# Estimates from a network trained on simulations for known or invented materials (not simulated directly)

When Cu3 Pa1 S3 Te1 (R3m, No. 160) is calculated with ML-r²SCAN, the static dielectric constant is 13.2.